Neural-network predictions for known or invented materials (not first-principles results):

ML-r2SCAN with HSE06 band edges run on InN in F-43m, Ca on In's site, in the growth that favours it most (remark: further charges may be stable) finished: formation energy with Fermi level in mid gap = 2.22 eV
ML-r2SCAN with HSE06 band edges run on Er on α-Ga2O3(0001) (remark: this method failed a lab check; 4f levels left out) finished: electron barrier = -0.01 eV
ML-r2SCAN run on (1 1 2) Mn2TaGe surface in I4/mmm, #139 finished: surface energy = 1.51 J/m2
ML-r2SCAN run on Cs3TlF6 in I4/mmm, (110) surface finished: surface energy = 0.19 J/m2
ML-r2SCAN+rVV10 run on AgZn2AlTe4 in I-42m, #121, neutral silver vacancy (V_Ag), Ag-rich limit finished: formation energy = 0.70 eV
ML-r2SCAN+rVV10, without spin-orbit coupling, over all directions run on Li2GaBS4 in I-4, #82 finished: mean electron effective mass = 0.58 m_e
ML-r2SCAN+D4 run on Ga3Te2S in P-3c1, #165 finished: shear modulus = 16.0 GPa
ML-r2SCAN run on BaPb3Se4 in Cmmm, #65 finished: electronic permittivity by r2SCAN = 11.8